Machine-learning estimates, not calculations

formula  symmetry  system  theory  remark  result
α-quartz SiO2  -  Si monovacancy next to Sr occupying one Si site  ML-estimated HSE06  shallow levels aren't counted  position of the 0/-1 level above the VBM 2.98 eV
beta-Ga2O3  C2/m  Si replacing a Ga atom beside Mo on the Ga site  ML-HSE06  shallow levels aren't counted  energy of the +3/+2 transition above the valence band top 1.78 eV
HfZrO4  Pc  empty Hf lattice site directly beside the N interstitial, an ordered alloy  ML-estimated HSE06  shallow levels aren't counted  transition level above valence band (-3/-5) 3.85 eV
ferroelectric orthorhombic HfO2  -  substitutional Se on the O sublattice paired with a vacancy on the Hf site  ML-predicted HSE06  -  complex binding energy, Se_O(0) + v_Hf(-2) → Se_O–v_Hf(-2) 3.96 eV
tetragonal ZrO2  -  Sn substituting Zr and migrating via a Zr vacancy, q = -4  estimated r2SCAN  -  migration energy 3.06 eV
diamond cubic Si  Fd-3m  extra K atom between lattice sites and a vacancy left by a missing Si atom on neighbouring sites  ML-estimated HSE06  -  reaction energy gain for v_Si(-2) + K_i(+1) → v_Si–K_i(-1) 1.52 eV
4H-SiC  -  Ti on the Si sublattice and substitutional Bi on the C site on neighbouring sites  ML-estimated HSE06  -  energy released by the reaction Bi_C(-1) + Ti_Si(0) → Bi_C–Ti_Si(-1) 0.95 eV
sapphire (Al2O3)  -  complex of a Be_Al substitution and C substituting for Al  ML-predicted HSE06  -  energy gain upon Be_Al(-1) + C_Al(-1) → Be_Al–C_Al(-2) 0.24 eV
rutile SnO2  P42/mnm  Sb_Sn substitution paired with Si replacing a Sn atom  estimated HSE06  -  binding energy with pair and constituents neutral 0.11 eV
zinc-blende GaAs  F-43m  Cl on As's site next to O on As's site  ML-HSE06  -  binding energy of the complex formed via Cl_As(+2) + O_As(-1) → Cl_As–O_As(+1) 1.24 eV
cubic Y2O3  Ia-3  1NN complex of the Cl_O substitutional defect with an extra H atom between lattice sites  ML-estimated HSE06  -  energy lowering upon pairing, Cl_O(+1) + H_i(-1) → Cl_O–H_i(0) 0.54 eV
hexagonal GaN  -  Sc on Ga's site next to Ti on Ga's site  ML-HSE06  -  complex binding energy, Sc_Ga(0) + Ti_Ga(+1) → Sc_Ga–Ti_Ga(+1) 0.13 eV
α-quartz GeO2  -  single N interstitial and an interstitial Co atom on neighbouring sites  estimated HSE06  shallow levels aren't counted  thermodynamic charge transition level (+3/+2) from the valence band 0.87 eV
bulk 2H-MoS2  -  Hf replacing a Mo atom next to La substituting for Mo  ML-estimated HSE06  shallow levels aren't counted  -2/-3 level relative to the VBM 1.24 eV
ZrSiO4  I41/amd  Zn substituting for Zr next to Ga at a site normally held by Si  ML-predicted HSE06  shallow levels aren't counted  transition level above valence band (-2/-3) 1.85 eV
rutile TiO2  -  Be_Ti-Cl_i pair  estimated HSE06  -  binding energy of the +1 complex 1.12 eV
hafnon (HfSiO4)  -  1NN complex of the Mg-on-Si substitution with Mg substituting for Hf  estimated HSE06  -  binding energy of the pair in charge state -4 -1.4 eV
bulk hexagonal BN  -  titanium atom occupying a boron site paired with an extra, interstitial lithium atom  estimated HSE06  -  binding energy for Ti_B(0) + Li_i(+1) → Ti_B–Li_i(+1) 0.92 eV
beta-Si3N4  -  1NN complex of a vacancy left by a missing N atom with interstitial O  estimated HSE06  -  neutral binding energy 3.62 eV
zinc-blende SiGe  F-43m  V_Si-Mn_i complex, an ordered alloy  ML-estimated HSE06  -  binding energy in the neutral charge state 2.58 eV
wurtzite ZnO  -  As_O-Si_Zn pair  surrogate HSE06  -  pair binding energy for a Fermi level at the valence band's top -0.99 eV
wurtzite AlN  -  W on Al's site next to interstitial Be  estimated HSE06  -  energy lowering upon pairing, W_Al(+2) + Be_i(+2) → W_Al–Be_i(+4) -1.78 eV